Q: What does ML-r²SCAN with HSE06 band edges give for a PtGa2 contact on AlN (10-10) (remark: this method failed a lab check)?
A: The Schottky barrier to the conduction band is 2.97 eV.

Q: What does ML-r²SCAN with HSE06 band edges give for a Pt2Ga3 contact on AlAs (110) (remark: this method failed a lab check)?
A: The Schottky barrier to the conduction band is 1.02 eV.

Task: estimate the ML-r²SCAN with HSE06 band edges result for a Ca5Sb3 contact on c-BN (001) (remark: this method failed a lab check).
Answer: Schottky barrier to the conduction band 3.18 eV

Q: What does ML-r²SCAN with HSE06 band edges give for a Sc5Si3 contact on Si (111), with interfacial Mo (remark: this method failed a lab check)?
A: The Schottky barrier to the conduction band is 0.22 eV.

Q: What does ML-r²SCAN with HSE06 band edges give for RuB2 on Si(111) (remark: this method failed a lab check)?
A: The Schottky barrier to the conduction band is 0.61 eV.

Task: estimate the ML-r²SCAN with HSE06 band edges result for a Ti2Ga contact on 3C-SiC (001) (remark: this method failed a lab check).
Answer: Schottky barrier to the conduction band 0.21 eV

Task: estimate the ML-r²SCAN with HSE06 band edges result for ZrNi on 4H-SiC(0001) (remark: this method failed a lab check).
Answer: Schottky barrier to the conduction band 1.12 eV

Task: estimate the ML-r²SCAN with HSE06 band edges result for a Pt3In contact on c-BN (110) (remark: this method failed a lab check).
Answer: Schottky barrier to the conduction band 2.76 eV

Q: What does ML-r²SCAN with HSE06 band edges give for PdSi on ZnO(000-1) (remark: this method failed a lab check)?
A: The Schottky barrier to the conduction band is 0.22 eV.

Q: What does ML-r²SCAN with HSE06 band edges give for Zr2Pd on AlGaAs2(001) (remark: this method failed a lab check)?
A: The Schottky barrier to the conduction band is 0.73 eV.

Q: What does ML-r²SCAN with HSE06 band edges give for a Ta2Si contact on AlN (10-10) (remark: this method failed a lab check)?
A: The Schottky barrier to the conduction band is 2.47 eV.

Q: What does ML-r²SCAN with HSE06 band edges give for a ZrVSi contact on AlGaN2 (10-10) (remark: this method failed a lab check)?
A: The Schottky barrier to the conduction band is 1.68 eV.

Task: estimate the ML-r²SCAN with HSE06 band edges result for a LaZn4 contact on SiGe (001) (remark: this method failed a lab check).
Answer: Schottky barrier to the conduction band 0.46 eV

Task: estimate the ML-r²SCAN with HSE06 band edges result for a NiGe contact on 4H-SiC (000-1) (remark: this method failed a lab check).
Answer: Schottky barrier to the conduction band 1.40 eV

Q: What does ML-r²SCAN with HSE06 band edges give for RhGe on Si(111), with segregated Al (remark: this method failed a lab check)?
A: The Schottky barrier to the conduction band is 0.62 eV.

Q: What does ML-r²SCAN with HSE06 band edges give for a PdH contact on GaN (0001) (remark: this method failed a lab check)?
A: The Schottky barrier to the conduction band is 1.60 eV.